Estimates, from a fitted model

Columns: ML-estimated Young's modulus [gigapascals]; ML-estimated highest phonon frequency [meV]; ML-estimated volume per atom [Å^3]; ML-estimated Debye temperature Θ_D [K]; ML-estimated polycrystalline shear modulus [GPa]
SiYb = 110 41.3 21.4 290 46.0
thallium iron oxide (Tl0.95Fe0.05O1.87) = 90 83.1 13.73 250 33.3
tantalum bismuth oxide (Ta0.98Bi0.02O0.87) = 300 63.3 11.96 370 117
ZrSc2P6O20 = 100 157 14.09 520 41.3
cerium barium boride (Ce0.85Ba0.15B5.87) = 290 157 10.34 680 121
Ti-Ni-Li-Sn compound TiNi0.9Li0.1Sn = 150 39.0 17.50 370 58
Ti3InCN = 270 80.4 12.95 560 113
tungsten oxide (W2O) = 290 57.0 12.56 340 116